Predictions of a model fitted to DFT for real and hypothetical materials:

Calculations on the Ru_W + W_Ru antisite pair in WRu$_3$ (P$\bar{6}$m2) (charge: 0) with ML-r²SCAN yield a site-exchange energy for two neighboring atoms of -0.50 eV. Calculations on Ca$_2$RhIrGa$_4$ (Amm2) with ML-r²SCAN yield a predicted energy band gap of 0.00 eV. With ML-r²SCAN, we obtain for the (110) surface of ZrAuIn (F$\bar{4}$3m) (from the bulk band edges) an IP of 4.54 eV. Calculations on YAu (Cmcm) with ML-r2SCAN+rVV10 yield a predicted energy band gap of 0.00 eV. Calculations on Ca2Y4AgO9 (P1) with ML-r²SCAN yield an effective mass (holes) of 8.9 m₀. Calculations on InP/GaP (substrate: InP(001)) with ML-HSE06 + SOC (remark: this method failed a lab check) yield a ΔE$_c$ (second layer relative to the first layer) of 0.01 eV. With ML-r²SCAN, we obtain for amorphous SiO2/HfO2 with an oxide layer of 75% Pa and 25% Nb (remark: a learned potential made the glass; this method failed a lab check; the HfO2 is largely crystalline) a shift in threshold voltage of -0.199 V. Calculations on B on C's site in Al4C2SeS (I-4) with ML-DD-RSH-CAM (remark: further charges may be stable) yield a charge-state transition level (0/−1) referenced to the VBM of 1.48 eV. Calculations on Li$_2$SrCr$_2$Se$_5$ (P2/c) with ML-r²SCAN yield a static relative permittivity of 17.3. With ML-r2SCAN+rVV10, we obtain for 2L-BiTe$_2$ (remark: this method failed a lab check) a work of separation W$_{sep}$ of 0.355 J/m2. With ML-r²SCAN, we obtain for a Ta$_3$Ru/a-HfSiO$_4$ gate stack, with 7 interfacial O atoms per nm² (remark: a learned potential made the glass) a W$_{sep}$ (unrelaxed) of 1.70 J/m2. Calculations on an Ir$_3$Nb/a-HfSiO$_4$ gate stack with ML-r²SCAN (remark: a learned potential made the glass; this method failed a lab check) yield a Φ$_m$,eff of 4.70 eV.